Estimated by a model fitted to DFT

Pm-3m NbO(100) on Pm-3n Mo3Si(100) by ML-predicted r2SCAN+rVV10 => work of separation per unit area 4.28 J/m^2
Ag(001) on GeO2(0001) (quartz structure) by ML-predicted r2SCAN+rVV10 (remark: this method failed a lab check: a work of adhesion's change between two substrates) => interface separation energy 0.48 J/m^2
TiAl(101) (P4/mmm) on a ScNbO$_4$(110) (P2/c) substrate by ML-predicted r2SCAN+rVV10 (remark: this method failed a lab check: work of separation) => work of separation per unit area 1.6 J/m^2
ThO$_2$(111) (Fm$\bar{3}$m) on a ZnS(0001)A (P6$_3$mc) substrate by ML-predicted r2SCAN+rVV10 => work of separation per unit area 0.21 J/m^2
interface between Zr(0001) and WB(112) (α-MoB type) by ML-predicted r2SCAN+rVV10 (remark: this method has passed no lab check, and failed one on pairs that react) => interface separation energy 4.57 J/m^2
ZrB$_{12}$(111) (Fm$\bar{3}$m) on a CoSn(20$\bar{2}$1) (P6/mmm) substrate by ML-predicted r2SCAN+rVV10 => work of separation per unit area 3.44 J/m^2
Nb$_2$Se$_3$(10$\bar{1}$) (P2$_1$/m) on a K$_2$Te(110) (Fm$\bar{3}$m) substrate by ML-predicted r2SCAN+rVV10 (remark: this method failed a lab check: work of separation) => work of separation per unit area 0.39 J/m^2
CuS$_2$(100) (Pa$\bar{3}$) on a CuInO$_2$(11$\bar{2}$0) (R$\bar{3}$m) substrate by ML-predicted r2SCAN+rVV10 (remark: this method failed a lab check: work of separation) => work of separation per unit area 0.73 J/m^2
V(110) (Im$\bar{3}$m) on a MgV$_2$O$_6$(001) (C2/m) substrate by ML-predicted r2SCAN+rVV10 (remark: this method failed a lab check: work of separation) => work of separation per unit area 3.3 J/m^2
RuS$_2$(100) (Pa$\bar{3}$) on a Cu$_2$WS$_4$(001) (I$\bar{4}$2m) substrate by ML-predicted r2SCAN+rVV10 => work of separation per unit area 0.82 J/m^2
interface between Li(110) and LaB$_6$(111) (calcium hexaboride type) by ML-predicted r2SCAN+rVV10 (remark: this method has passed no lab check, and failed one on pairs that react) => interface separation energy 1.43 J/m^2
P63/mmc Ho(0001) on Fm-3m Rb2TeCl6(111) by ML-predicted r2SCAN+rVV10 (remark: this method failed a lab check: work of separation) => work of separation per unit area 1.9 J/m^2
Pnma YCuS2(001) on I4/mmm Bi2O2Se(101) by ML-predicted r2SCAN+rVV10 => work of separation per unit area 0.53 J/m^2
interface between Co(0001) and Sr$_2$TiO$_4$(001) (K2NiF4 type) by ML-predicted r2SCAN+rVV10 (remark: this method failed a lab check: a work of adhesion's change between two substrates) => interface separation energy 1.06 J/m^2
Fe$_3$Si(110) (Fm$\bar{3}$m) on a FeB(210) (Pnma) substrate by ML-predicted r2SCAN+rVV10 => work of separation per unit area 4.24 J/m^2
TiSi(001) (Pnma) on a LiGa(111) (Fd$\bar{3}$m) substrate by ML-predicted r2SCAN+rVV10 => work of separation per unit area 1.54 J/m^2
HfRu(110) (Pm$\bar{3}$m) on a V$_3$S(110) (I$\bar{4}$2m) substrate by ML-predicted r2SCAN+rVV10 => work of separation per unit area 3.51 J/m^2
GaS(0001) (P6$_3$/mmc) on a SiC(111)A (F$\bar{4}$3m) substrate by ML-predicted r2SCAN+rVV10 => work of separation per unit area 0.71 J/m^2
NbO(100) (Pm$\bar{3}$m) on a Ba$_2$BiSbO$_6$(11$\bar{2}$0) (R$\bar{3}$) substrate by ML-predicted r2SCAN+rVV10 (remark: this method failed a lab check: work of separation) => work of separation per unit area 2.74 J/m^2
PtAl(110) (P2$_1$3) on a BAs(110) (F$\bar{4}$3m) substrate by ML-predicted r2SCAN+rVV10 (remark: this method failed a lab check: work of separation) => work of separation per unit area 2.44 J/m^2
SnSb$_2$Te$_4$(0001) (R$\bar{3}$m) on a HfZrO$_4$(001) (P2$_1$) [ferroelectric hafnia (100)] substrate by ML-predicted r2SCAN+rVV10 => work of separation per unit area 0.33 J/m^2
HfH$_2$(101) (I4/mmm) on a Sm(0001) (P6$_3$/mmc) substrate by ML-predicted r2SCAN+rVV10 => work of separation per unit area 2.12 J/m^2
Fe(110) on K-ended KMgF3(001) (cubic perovskite structure) by ML-predicted r2SCAN+rVV10 (remark: this method failed a lab check: a work of adhesion's change between two substrates) => interface separation energy 0.27 J/m^2
BaAg$_5$(11$\bar{2}$1) (P6/mmm) on an YCo$_5$(10$\bar{1}$0) (P6/mmm) substrate by ML-predicted r2SCAN+rVV10 => work of separation per unit area 2.46 J/m^2
HfSi(210) (Pnma) on a TiW(100) (Fd$\bar{3}$m) [bcc (100)] substrate by ML-predicted r2SCAN+rVV10 => work of separation per unit area 3.28 J/m^2
FePd(001) (P4/mmm) on a ThSe(100) (Fm$\bar{3}$m) substrate by ML-predicted r2SCAN+rVV10 => work of separation per unit area 2.68 J/m^2
NiSi(111) (Pnma) on a Rh(110) (Fm$\bar{3}$m) substrate by ML-predicted r2SCAN+rVV10 => work of separation per unit area 5.33 J/m^2
P6/mmm LaCu2(10-11) on Pm-3m ScPt3(110) by ML-predicted r2SCAN+rVV10 => work of separation per unit area 4.03 J/m^2
WSi$_2$(101) (I4/mmm) on a LaRh(001) (Cmcm) substrate by ML-predicted r2SCAN+rVV10 => work of separation per unit area 2.78 J/m^2
C2/m TaAs2(10-1) on I41md TaP(103) by ML-predicted r2SCAN+rVV10 => work of separation per unit area 1.17 J/m^2
I41md NbP(001) on P4/mmm NbIr(101) by ML-predicted r2SCAN+rVV10 => work of separation per unit area 4.3 J/m^2
C2/m NbSb2(10-1) on C2/c CaGa4O7(100) by ML-predicted r2SCAN+rVV10 (remark: this method failed a lab check: work of separation) => work of separation per unit area 0.99 J/m^2